compound & functional & remark & interfacial work of separation [J m⁻²] \\
\hline
rhombohedral Ni$_3$S$_2$ (10$\bar{1}$1) grown on hexagonal AuSn (10$\bar{1}$1) & ML-r²SCAN+rVV10 & this method failed a lab check & 1.4 \\
Fm-3m SrS(100) on P63/mmc WSe2(0001) & ML-r²SCAN+rVV10 & this method failed a lab check & 0.3 \\
hexagonal C (0001) grown on fcc Pb (111) & ML-r²SCAN+rVV10 & this method failed a lab check & 0.4 \\
Im-3m Na(100) on P-3m1 HfSe2(0001) & ML-r²SCAN+rVV10 & this method failed a lab check & 0.9 \\
F-43m NdPdBi(110) on F-43m AlSb(111)B & ML-r²SCAN+rVV10 & this method failed a lab check & 1.6 \\
P6/mmm TaB2(10-11) on Pmn21 Cu2MgSiS4(010) & ML-r²SCAN+rVV10 & this method failed a lab check & 0.9 \\
fcc Ni (100) grown on rhombohedral CdCN$_2$ (01$\bar{1}$2) & ML-r²SCAN+rVV10 & this method failed a lab check & 1.5 \\
B2 TiRe (110) grown on wurtz-kesterite Ag$_2$ZnSiS$_4$ (010) & ML-r²SCAN+rVV10 & this method failed a lab check & 2.2 \\
orthorhombic SiS$_2$ (010) grown on cubic BAs (110), coincidence cell 3 & ML-r²SCAN+rVV10 & this method failed a lab check & 0.2 \\
trigonal Te (10$\bar{1}$0) grown on tetragonal CaO$_2$ (001) & ML-r²SCAN+rVV10 & this method failed a lab check & 0.3 \\
Mn5Si3-type Y$_5$Si$_3$ (10$\bar{1}$0) grown on cubic YP (100) & ML-r²SCAN+rVV10 & this method failed a lab check & 1.7 \\
hexagonal CaAgP (10$\bar{1}$0) grown on tetragonal GeO$_2$ (100) & ML-r²SCAN+rVV10 & this method failed a lab check & 1.3 \\
orthorhombic MgGeN$_2$ (100) grown on orthorhombic InBr (010) & ML-r²SCAN+rVV10 & this method failed a lab check & 0.9 \\
C2/m NbSb2(20-1) on P-4m2 AlGaAs2(001) [zincblende (100)] & ML-r²SCAN+rVV10 & this method failed a lab check & 0.8 \\
tetragonal WSi$_2$ (001) grown on cubic ScAuSn (100) & ML-r²SCAN+rVV10 & this method failed a lab check & 2.3 \\
trigonal GaPO$_4$ (10$\bar{1}$0) grown on cubic LuS (100) & ML-r²SCAN+rVV10 & this method failed a lab check & 1.7 \\
tetragonal CdSnP$_2$ (110) grown on tetragonal CuInS$_2$ (110) & ML-r²SCAN+rVV10 & this method failed a lab check & 1.4 \\
scheelite-type CaZnF$_4$ (001) grown on rhombohedral InSe (0001) & ML-r²SCAN+rVV10 & this method failed a lab check & 0.2 \\
orthorhombic Rb$_2$Se$_3$ (110) grown on rock-salt LiI (100) & ML-r²SCAN+rVV10 & this method failed a lab check & 0.2 \\
trigonal ZrSe$_2$ (0001) grown on L21 Co$_2$FeAl (111) & ML-r²SCAN+rVV10 & this method failed a lab check & 1.8 \\
hexagonal Ti (0001) grown on rhombohedral KErS$_2$ (10$\bar{1}$4) & ML-r²SCAN+rVV10 & this method failed a lab check & 1.4 \\
P-3m1 MgBr2(0001) on Pbcm CaNb2O4(010) & ML-r²SCAN+rVV10 & this method failed a lab check & 0.4 \\
orthorhombic PbZrO$_3$ (001) grown on rhombohedral Sb (0001) & ML-r²SCAN+rVV10 & this method failed a lab check & 0.5 \\
orthorhombic AuSn$_4$ (010) grown on hexagonal Cr$_2$AlC (0001) & ML-r²SCAN+rVV10 & this method failed a lab check & 3.1 \\
I4/mmm BaO2(001) on Pca21 HfO2(110) & ML-r²SCAN+rVV10 & this method failed a lab check & 1.2 \\
fcc Au (100) grown on tetragonal La$_2$O$_2$Te (101) & ML-r²SCAN+rVV10 & this method failed a lab check & 0.9 \\
orthorhombic Nb$_2$B$_3$ (010) grown on pyrite-type RuSe$_2$ (100) & ML-r²SCAN+rVV10 & this method failed a lab check & 2.9 \\
tetragonal BaTiO$_3$ (100) grown on cubic GaSb (110) & ML-r²SCAN+rVV10 & this method failed a lab check & 0.5 \\
half-Heusler YNiSb (110) grown on trigonal Ti$_2$O (01$\bar{1}$1) & ML-r²SCAN+rVV10 & this method failed a lab check & 2.3 \\
P6/mmm YSi2(10-11) on Fm-3m Cu(100), fit 2 & ML-r²SCAN+rVV10 & this method failed a lab check & 2.5 \\
R-3m Bi2Te2S(0001) on Cmc21 Bi2SiO5(110) & ML-r²SCAN+rVV10 & this method failed a lab check & 0.3 \\
monoclinic ZrSe$_3$ (001) grown on orthorhombic SrBi$_2$Ta$_2$O$_9$ (100) & ML-r²SCAN+rVV10 & this method failed a lab check & 0.3 \\